Compound, Symmetry, Functional, Hole effective mass m_p* [m_e]
BaMn2As4S11, C2/m, ML-r2SCAN+rVV10, 3.19